monoclinic CuSr5O6 (C2/m, monoclinic)
functional: ML-r²SCAN
static dielectric constant: 22

amorphous PbO-TeO2 (41 mol% TeO2, balance PbO)
functional: ML-r2SCAN with HSE06's shift
remark: a learned potential made the glass; this method failed a lab check
estimated Tauc gap: 3.3 eV

interface of YInO3 with PbTiO3 on LaGa0.75Sc0.25O3(001)
functional: an ML model of a dielectric-dependent hybrid + SOC
remark: this method failed a lab check
hole barrier from the first layer into the second: -1.0 eV

HfPt2O6 (P-31m)
functional: ML-r²SCAN
mean electron effective mass: 1.1 m_e

orthorhombic In9Pd2Mg3 (Immm, orthorhombic)
functional: ML-r²SCAN
plasma frequency: 5.3 eV

hexagonal AlZnZr (P-6m2, hexagonal)
functional: ML-r²SCAN
plasma frequency: 4.1 eV

TmMnO3 (P63cm)
functional: ML-r2SCAN+U
hole mass: 6 m_e

In0.625Ga0.375As0.25P0.75/Al0.6875Ga0.3125As0.9375P0.0625 on GaAs(001)
functional: ML-HSE06 + SOC
remark: this method failed a lab check
hole barrier from the first layer into the second: 0.2 eV

amorphous B55Co35Ge10
functional: ML-r²SCAN
remark: a learned potential made the glass; the modulus is about 15% above a fully relaxed glass's
Young's modulus: 187 GPa

rhombohedral Al4Fe (0001) (R-3m, rhombohedral)
functional: ML-r²SCAN
work function: 4.1 eV

tetragonal Ga2NiFe (001) (P4/mmm, tetragonal)
functional: ML-r²SCAN
work function: 4.3 eV

orthorhombic ZnNa2Se2 (Ibam, orthorhombic)
functional: ML-r2SCAN+rVV10
mean electron effective mass: 0.22 m_e

amorphous Te66Si22S12
functional: ML-r2SCAN+rVV10
remark: a learned potential made the glass
Young's modulus: 16 GPa

orthorhombic TiCuSr2O5 (Cmc2_1, orthorhombic)
functional: ML-r²SCAN
static dielectric constant: 24

monoclinic Pb4GaNp2NaO12 (Cm, monoclinic)
functional: ML-r²SCAN
mean lattice thermal conductivity with one isotope of each element at 300 K by the Boltzmann equation in r2SCAN: 1.3 W/(m K)

Rb2CS3 (C2/c)
functional: ML-r²SCAN
electronic permittivity by r2SCAN: 3.3

Cs2HfSBr4 (P4/mmm)
functional: ML-r2SCAN+rVV10
bulk modulus: 21 GPa

cubic Ta(110) deposited on tetragonal CdAs2(110)
functional: ML-r2SCAN+rVV10
remark: this method failed a lab check
work of separation: 2.9 J/m²

hexagonal Sn4FeGaBr10 (10-10) (P6_3cm, hexagonal), from the bulk band edges
functional: ML-r2SCAN+rVV10
ionization energy: 5.8 eV

LiCoVO4 (C2/c)
functional: ML-HSE
electronic permittivity: 4.2

orthorhombic InMgLiSe3 (Imm2, orthorhombic)
functional: ML-HSE
estimated band gap: 1.7 eV

interface between CuPd(110) and TiSi2(001) (C54 type)
functional: ML-r2SCAN+rVV10
remark: this method failed a lab check
work of separation: 3.9 J/m²

NaCl-type iron mononitride
functional: ML-r2SCAN, quasi-harmonic to first order
mean linear thermal expansion at 300 K by r2SCAN: 10 10⁻⁶/K

interface of β-Al0.75In0.5Ga0.75O3 with β-Al1.5In0.25Ga0.25O3 on β-AlGaO3(−201)
functional: an ML model of a dielectric-dependent hybrid + SOC
remark: this method failed a lab check
hole barrier from the first layer into the second: 0.5 eV